# Machine-learning estimates for real and hypothetical materials

Task: estimate the ML-r²SCAN result for La<sub>2</sub>Rh<sub>2</sub>Ti [C2/c].
Answer: predicted band-gap energy 0.00 eV